Estimated by a model fitted to DFT

surrogate HSE06 gives the nearest-neighbour pair of an extra O atom between lattice sites and B occupying one Hf site in polar orthorhombic HfO2 a complex binding energy with E_F at mid-gap of 0.6 eV. ML-predicted HSE06 predicts that the Sc_Al substitutional defect next to a single Cl atom replacing O in α-Al2O3 has a binding energy of the 0 complex of 1.03 eV. estimated HSE06 gives In on the C sublattice next to substitutional B on the Si site in zinc-blende SiC (remark: shallow levels aren't counted) a ε(+2/+1) − E_V of 0.14 eV. ML-estimated r2SCAN gives Na migration by the interstitial mechanism in ZrO2 in P21/c (monoclinic, charge +1) a migration barrier of 2.33 eV. ML-estimated r2SCAN predicts that vacancy-assisted Fe on Ga sites (with V_Ga) in the -1 charge state in GaN in P63mc (wurtzite) has a migration barrier of 2.45 eV. ML-predicted HSE06 gives Ag at a site normally held by Si paired with the In-on-Si substitution at nearest-neighbour distance in silicon an energy released by the reaction Ag_Si(+1) + In_Si(0) → Ag_Si–In_Si(+1) of 1.41 eV. surrogate HSE06 predicts that a complex of a P_La substitution and Sc on the La site in hexagonal La2O3 in P-3m1 has a binding energy associated with P_La(-2) + Sc_La(0) → P_La–Sc_La(-2) of 0.36 eV. estimated HSE06 gives F in place of one O atom paired with a Be atom at an interstitial site in low quartz (SiO2) a binding energy of the pair in charge state +1 of 3.44 eV. ML-predicted HSE06 gives a W_Al substitution paired with an extra, interstitial H atom in wurtzite AlN a binding energy associated with W_Al(+3) + H_i(+1) → W_Al–H_i(+4) of -1.53 eV.